ML-r2SCAN predicts that LiTlBa5Nb8O26 (Cm) has a bulk modulus B of 80 GPa.
ML-HSE06 gives B2O3 (Pbcn) an ε_∞ of 3.00.
ML-r2SCAN+rVV10 with HSE06 band edges gives P6/mmm AlB2(10-11)/I-42d AgInS2(110) (remark: this method failed a lab check) a Schottky barrier to the conduction band of -0.09 eV.
ML-r2SCAN+U gives BaNdRuW2O9 (R-3m) a modulus of rigidity of 77 GPa.
ML-r2SCAN gives Au3P11 (Cm) an effective mass of holes of 0.38 mₑ.
ML-HSE06+SOC predicts that the In0.3125Ga0.6875As0.3125Sb0.6875/GaAs1−xSbx (x = 0.9375) heterojunction, coherently strained to (001)-oriented AlAs (remark: this method failed a lab check) has a VBO (In0.3125Ga0.6875As0.3125Sb0.6875 relative to GaAs0.0625Sb0.9375) of -0.10 eV.
ML-r2SCAN predicts that an isolated Sn solute atom in fcc Pt has an enthalpy of dissolution of the solute from its elemental form of -1.45 eV.
ML-r2SCAN+rVV10 predicts that PdCrPo3 (P-3) has an E_form of -0.19 eV per atom.
ML-r2SCAN gives MnWN2 (P-6m2) a predicted band gap of 0.00 eV.
ML-r2SCAN+rVV10 with HSE06 band edges predicts that Au(111) on MgCO3(10−14) (calcite structure) has a Schottky barrier to the conduction band of 3.50 eV.
ML-r2SCAN+U gives the (110) surface plane of Ba4MnO5 (I4/m) a surface energy of 0.48 J m⁻².
ML-r2SCAN predicts that Sc2Ge2O7 (P43212) has a bulk modulus B of 166 GPa.
ML-r2SCAN gives LuSc3Nb2B12WC6 (P-1) a predicted band gap of 0.00 eV.
ML-r2SCAN+rVV10 with HSE06 band edges predicts that I4/mmm HfH2(101)/Pm-3m K3OI(100) (remark: this method failed a lab check) has a Schottky barrier to the conduction band of -0.13 eV.
ML-r2SCAN+rVV10 predicts that ScSi2SbTe7 (P4mm) has a low-frequency dielectric constant of 20.7.
ML-r2SCAN predicts that Y2Mn5B4 (C2/m) has an E_form of -0.31 eV per atom.
ML-r2SCAN gives HfAs (Fm-3m) a modulus of rigidity of 65 GPa.
ML-r2SCAN with HSE06 band edges predicts that an As-on-Cu antisite in AsCuCO3 (P2_1/c) (in the growth regime where the defect forms most readily) (remark: further charges may be stable) has a formation energy with the Fermi level at midgap of 2.65 eV.
ML-r2SCAN gives MnPd8In2 (C2/m) a ħω_p of 4.14 eV.
ML-r2SCAN+rVV10 predicts that SnBi8Se (I4) has an E_form of -0.03 eV per atom.
ML-r2SCAN predicts that Pd3AgAu3 (P6_3/m) has a ħω_p of 4.91 eV.
ML-HSE06 gives Ca2IrGe (R3m) a predicted band gap of 0.00 eV.
ML-r2SCAN+rVV10 with HSE06 band edges predicts that NiAl(110) on a K-terminated KMgF3(001) (cubic perovskite structure) substrate has a Schottky barrier to the conduction band of 4.35 eV.
ML-r2SCAN predicts that Mn in Cu at 500 K has a Gibbs energy of GB segregation of -0.24 eV.
ML-r2SCAN gives KLiCaSiSe4 (Cc) an isotopically pure average lattice thermal conductivity at 300 K (r2SCAN, BTE) of 0.78 W m⁻¹ K⁻¹.
ML-r2SCAN+U predicts that Ba2VWSe6 (Fm-3m) has a modulus of rigidity of 36.3 GPa.
ML-HSE06 with spin-orbit coupling predicts that Cu2Nb2O7 (Fd-3m) has a predicted band gap of 2.35 eV.
ML-r2SCAN+rVV10 gives amorphous P20.9Zr4.8Si4.2O70.1 (remark: a learned potential made the glass) a mass density (ρ) of 2.86 g cm⁻³.
ML-r2SCAN+rVV10 predicts that the (001) surface plane of RbCuBr3 (C222_1) (from the bulk band edges) has an ionization energy of 6.36 eV.
ML-r2SCAN gives amorphous silicon-phosphorus-tellurium-selenium (19 at.% Si, 13 at.% P, 39 at.% Te and 29 at.% Se) (remark: a learned potential made the glass) a zero-frequency dielectric constant of 12.2.
ML-r2SCAN+rVV10 predicts that amorphous In14.7Sn12.9Ga6.3Te2.9O63.2 (remark: a learned potential made the glass) has a modulus of elasticity of 111 GPa.
ML-r2SCAN+rVV10 gives the (001) surface plane of InAlSnO4 (P4/nmm) an ionization energy of 5.09 eV.